TiRh$_3$/AlGaAs$_2$(001) was studied in ML-r2SCAN with HSE06 band edges (remark: this method failed a lab check), where its n-SBH equals 0.9 eV. MoY$_2$I$_4$ [P1, No. 1] was studied in ML-HSE06, where its electronic part of the relative permittivity (ε$_{el}$) equals 7.3. In0.5Al0.5As0.125P0.875/GaP on GaAs0.25P0.75(001) was studied in ML-HSE06+SOC (remark: this method failed a lab check), where its CBM of GaP relative to In$_{0.5}$Al$_{0.5}$As$_{0.125}$P$_{0.875}$ equals 0.3 eV. Within ML-r2SCAN, SrBe$_{13}$ [Fm$\bar{3}$c, No. 226] is found to have a room-temperature resistivity of 17 μΩ-cm. Within ML-r2SCAN, Ca$_{14}$CdInIr$_2$ [P4/m, No. 83] is found to have a room-temperature resistivity of 44 μΩ-cm. PtSe [P42/mmc] was studied in ML-r2SCAN, where its ε(0) equals 16. GaN with an a-Pr$_2$Zr$_2$O$_7$ overlayer was studied in ML-r2SCAN with hybrid band edges (remark: a learned potential made the glass; this method failed a lab check; 4f levels left out), where its ΔE$_c$ (Pr$_2$Zr$_2$O$_7$ relative to GaN) equals 1.6 eV. the interface of Ge with Si$_{1-x}$Ge$_x$ (x = 0.28125), (110) orientation, at the in-plane lattice constant of Si was studied in ML-HSE06+SOC (remark: this method failed a lab check), where its VBM of Ge relative to Si$_{0.71875}$Ge$_{0.28125}$ equals 0.8 eV. the (010) Ni$_6$OF$_{11}$ surface [Amm2, No. 38] (from the bulk band edges) was studied in ML-HSE06, where its ionisation energy equals 7.8 eV. Within ML-r2SCAN, the (110) NaMgVO$_4$ surface [Cmcm, No. 63] is found to have a γ$_{surf}$ of 0.8 J/m^2. Within ML-r2SCAN, the (110) Mn$_{11}$Pd$_{29}$ surface [I4/m, No. 87] is found to have a work function φ of 4.5 eV. SnGe4O(VO4)6 [R-3] was studied in ML-r2SCAN+rVV10, where its formation energy per atom equals -2.2 eV/atom. Ba3CaSb2O9 [P63/mmc] was studied in ML-r2SCAN, where its electronic part of the relative permittivity at the r²SCAN level equals 3.6. ζ-Fe2N-type W$_2$C(101) with a Ta(110) overlayer was studied in ML-r2SCAN+rVV10 (remark: this method failed a lab check), where its interfacial cleavage energy equals 5.1 J/m^2. Within ML-r2SCAN+rVV10 with HSE06 band edges, the F$\bar{4}$3m GaAs(110)/I4/mmm Ba$_2$ZnN$_2$(001) heterojunction is found to have a VBM of GaAs relative to Ba$_2$ZnN$_2$ of -0.9 eV. A vacant Ti site in HfTiSi$_5$O$_{14}$ [P4/n, No. 85] was studied in ML-r2SCAN with HSE06 band edges (remark: further charges may be stable), where its (1+/0) level relative to the valence band maximum equals 1.4 eV. Within ML-r2SCAN+rVV10 with HSE06 band edges, V on In's site in InSb [P63mc] (in the growth that favours it most) (remark: further charges may be stable) is found to have an E$_{form}$ (E$_F$ at midgap) of 1.3 eV. ilmenite-type MgTiO$_3$(0001) with an Ag(001) overlayer was studied in ML-r2SCAN+rVV10 with HSE06 band edges, where its n-SBH equals 2.1 eV. Within ML-r2SCAN+rVV10, a-Al$_{0.37}$Ti$_{0.32}$Si$_{0.31}$O$_{1.815}$ (remark: a learned potential made the glass) is found to have an E-modulus of 99 GPa. the (201) Nb$_2$SiO$_7$ surface [C2, No. 5] was studied in ML-r2SCAN+rVV10, where its γ$_{surf}$ equals 1.2 J/m^2. Nb on O's site in SrO2 [C2/c] was studied in ML-HSE06 (remark: further charges may be stable), where its (0/1-) level relative to the valence band maximum equals 3.6 eV. Within ML-r2SCAN, a-Ge$_{15}$P$_{13}$Sb$_{28}$Te$_{44}$ (remark: a learned potential made the glass) is found to have a static relative permittivity of 41. Within ML-r2SCAN, the (110) MnRh$_2$ surface [I4/mmm, No. 139] is found to have a work function φ of 4.7 eV. Within ML-r2SCAN+rVV10 with HSE06 band edges, the Pbam PbZrO$_3$(100)/Pnma Sb$_2$Se$_3$(100) heterojunction, fit 2 is found to have a VBM of PbZrO$_3$ relative to Sb$_2$Se$_3$ of -0.5 eV. the interface of β-(Al$_x$Ga$_{1-x}$)$_2$O$_3$ (x = 0.375) with β-Al$_{1.25}$In$_{0.25}$Ga$_{0.5}$O$_3$, (010) orientation, at the in-plane lattice constant of β-Al$_{1.5}$Ga$_{0.5}$O$_3$ was studied in an ML model of a dielectric-dependent hybrid+SOC (remark: this method failed a lab check), where its VBM of β-Al$_{0.75}$Ga$_{1.25}$O$_3$ relative to β-Al$_{1.25}$In$_{0.25}$Ga$_{0.5}$O$_3$ equals 0.1 eV. NaRh(SO$_4$)$_2$ [C2/m, No. 12] was studied in ML-HSE06, where its predicted band gap equals 3.4 eV. the interface of In$_x$Al$_{1-x}$As (x = 0.375) with In$_{0.125}$Al$_{0.75}$Ga$_{0.125}$As, (001) orientation, at the in-plane lattice constant of GaAs was studied in ML-HSE06+SOC (remark: this method failed a lab check), where its CBM of In$_{0.125}$Al$_{0.75}$Ga$_{0.125}$As relative to In$_{0.375}$Al$_{0.625}$As equals 0.0 eV. the interface of NaTa$_x$Sb$_{1-x}$O$_3$ (x = 0.25) with LaSc$_x$In$_{1-x}$O$_3$ (x = 0.5), (001) orientation, at the in-plane lattice constant of LaYO$_3$ was studied in an ML model of a dielectric-dependent hybrid+SOC (remark: this method failed a lab check), where its CBM of LaSc$_{0.5}$In$_{0.5}$O$_3$ relative to NaTa$_{0.25}$Sb$_{0.75}$O$_3$ equals 3.5 eV. Within ML-r2SCAN+rVV10, the (101) Rb$_4$BaUNb$_2$O$_{11}$ surface [P$\bar{1}$, No. 2] is found to have an ionisation energy of 4.5 eV. Within an ML model of a learned potential, a-Si$_{0.6}$La$_{0.32}$Sc$_{0.08}$O$_{1.8}$ is found to have a mass density ρ$_m$ of 3.8 g cm⁻³. Within ML-r2SCAN with hybrid band edges, GaN with an a-Al$_{0.9}$Ga$_{0.1}$O$_{1.5}$ overlayer (remark: a learned potential made the glass; this method failed a lab check) is found to have a ΔE$_c$ (Al$_{0.9}$Ga$_{0.1}$O$_{1.5}$ relative to GaN) of 2.3 eV. Within ML-r2SCAN and r2SCAN+rVV10, Rb$_6$Zn$_3$H$_4$I$_8$ [Pnma, No. 62] is found to have an ε(0) of 6.4.